ML-r²SCAN gives Zr4V10Ni6O3 in Cmmm a direction-averaged coefficient of linear thermal expansion (CLTE) at room temperature of 8.6 ×10⁻⁶ K⁻¹.